Surrogate-model predictions for known or invented materials (not first-principles results):

ML-r²SCAN+rVV10 with HSE06 band edges predicts that an orthorhombic Sb2S3 (100)/rhombohedral GeSb2Te4 (0001) heterostructure has a ΔE_v (Sb2S3 relative to GeSb2Te4) of -1.05 eV.
ML-r²SCANh gives TiZn7(O2)8 (#148) a predicted band-gap energy of 3.84 eV.